Task: estimate the ML-HSE06 result for SrMoN2O (Pmc21, no. 26).
Answer: predicted band gap 1.77 eV

Task: estimate the ML-HSEsol result for Tl24Hg7SrBr40 (I-4m2, no. 119).
Answer: predicted band gap 2.71 eV